Estimated by a model fitted to DFT

## diamond cubic Si, complex of a Fe interstitial and a Mn interstitial
ML-estimated HSE06 results
remark: shallow levels aren't counted
+1/0 charge-state transition energy above the VBM: 1.02 eV

## HfSiO4 [I41/amd], single Y atom replacing Si and the Si vacancy side by side
estimated HSE06 results
remark: shallow levels aren't counted
E(0/-1) − E_VBM: 1.7 eV

## cubic GaAs, nearest-neighbor pair of a Li atom at an interstitial site and Se in place of one As atom
ML-predicted HSE06 results
remark: shallow levels aren't counted
thermodynamic +2/0 level above the valence band: 1.2 eV

## rutile TiO2, nearest-neighbor pair of interstitial Ni and a N atom occupying an O site
ML-predicted HSE06 results
remark: shallow levels aren't counted
thermodynamic charge transition level (+1/0) from the valence band: 1.94 eV

## monoclinic HfO2, Ti_Hf substitutional defect in the first coordination shell of the Hf_i defect
ML-HSE06 results
remark: shallow levels aren't counted
E(+1/0) − E_VBM: 4.56 eV

## quartz-type GeO2, F_i-Na_i complex
ML-predicted HSE06 results
remark: shallow levels aren't counted
transition level above valence band (+1/0): 0.98 eV

## 4H-SiC [P63mc], Mg on Si's site next to interstitial Si
ML-estimated HSE06 results
remark: shallow levels aren't counted
+2/0 thermodynamic level (from VBM): 0.66 eV

## wurtzite GaN [P63mc], interstitial Be next to interstitial Be
estimated HSE06 results
remark: shallow levels aren't counted
transition level for +4/+2 relative to the VBM: 2.53 eV

## β-Si3N4, C_Si substitution paired with Zr at a Si site
surrogate HSE06 results
remark: shallow levels aren't counted
+1/0 level relative to the VBM: 0.74 eV

## baddeleyite (ZrO2), Al on Zr's site next to interstitial Na
ML-estimated HSE06 results
remark: shallow levels aren't counted
+1/0 level, VBM-referenced: 0.7 eV

## bulk 2H-MoS2, interstitial Li beside Al substituting for Mo
ML-HSE06 results
remark: shallow levels aren't counted
transition level above valence band (-1/-2): 0.54 eV

## α-quartz SiO2, F on O's site next to Zn on Si's site
surrogate HSE06 results
remark: shallow levels aren't counted
+1/0 level relative to the VBM: 0.62 eV